{"compound": "Ru3Au deposited on a-ZrO2", "method": "ML-r²SCAN", "remark": "a learned potential made the glass; this method failed a lab check", "effective gate work function φm,eff [eV]": 4.6}
{"compound": "Ca3La deposited on a-Al2O3", "method": "ML-r²SCAN", "remark": "a learned potential made the glass; this method failed a lab check", "effective gate work function φm,eff [eV]": 3.3}